- monoclinic BeGa2Cu2Hg3S8 (Pm, no. 6): ML-r2SCAN+rVV10 isotope-pure κph at T = 300 K, averaged over directions (BTE, r2SCAN) 0.95 W m-1 K-1
- hexagonal Na3Sc3(AlO3)4 (P6_3mc, no. 186): ML-r²SCAN electronic part of the relative permittivity (εel) 3.11
- amorphous Ge23Sn11Te66: ML-r2SCAN+rVV10 (remark: a learned potential made the glass) tensile modulus 23.3 GPa
- Hf2Pd2Bi (P4/mbm): ML-PBEsol estimated bandgap energy 0.00 eV